Surrogate-model predictions for materials that may not exist (not simulated directly).

According to ML-r2SCAN+rVV10 with HSE06 band edges, Fm-3m NaCl(100) on I4/mmm Sr2ZnN2(110), fit 3 has a barrier height for holes going from the film to the substrate of -3.7 eV.
According to ML-r2SCAN+rVV10 with HSE06 band edges, the cubic K2PdCl6(110)/cuprite Cu2O(110) interface has a barrier height for holes going from the film to the substrate of -1.1 eV.
At the ML-r2SCAN+rVV10 with HSE06 band edges level, the rhombohedral NaNO3(10-14)/monoclinic TaON(100) interface shows a barrier height for holes going from the film to the substrate of -1.6 eV.
At the ML-r2SCAN+rVV10 with HSE06 band edges level, the cubic ZnS(110)/rhombohedral CuRhO2(01-12) interface shows a barrier height for holes going from the film to the substrate of -0.6 eV.
According to ML-r2SCAN+rVV10 with HSE06 band edges, the tetragonal CuGaS2(110)/orthorhombic Sb2S3(100) interface has a barrier height for holes going from the film to the substrate of 0.6 eV.
According to ML-r2SCAN+rVV10 with HSE06 band edges, the hexagonal MoSe2(0001)/rhombohedral MgB9N(10-11) interface, coincidence cell 2 has a barrier height for holes going from the film to the substrate of 0.0 eV.
At the ML-r2SCAN+rVV10 with HSE06 band edges level, the hexagonal Si3N4(0001)/cubic AgCl(100) interface shows a barrier height for holes going from the film to the substrate of 0.3 eV.
According to ML-r2SCAN+rVV10 with HSE06 band edges, the monoclinic ZnAs2(100)/tetragonal AgAuF4(100) interface has a barrier height for holes going from the film to the substrate of 1.4 eV.
At the ML-r2SCAN+rVV10 with HSE06 band edges level, Pm-3m Ca3SnO(110) on P21/c Ag2SiS3(001) shows a barrier height for holes going from the film to the substrate of 2.7 eV.
According to ML-r2SCAN+rVV10 with HSE06 band edges, the columbite MgNb2O6(100)/rhombohedral RbLuO2(10-14) interface has a barrier height for holes going from the film to the substrate of -1.5 eV.
At the ML-r2SCAN+rVV10 with HSE06 band edges level, the orthorhombic CaCl2(010)/tetragonal RuIn3(101) interface shows a barrier height for holes going from the film to the substrate of -3.9 eV.
According to ML-r2SCAN+rVV10 with HSE06 band edges, the rhombohedral RbNdO2(0001)/monoclinic InTaO4(010) interface (remark: 4f levels left out) has a barrier height for holes going from the film to the substrate of 3.9 eV.